Properties predicted by machine learning for materials that may not exist (not first-principles results)

ML-r2SCAN+rVV10 predicts that the (0001) face of MoSi2N4 in #194 has an ionisation energy of 5.42 eV.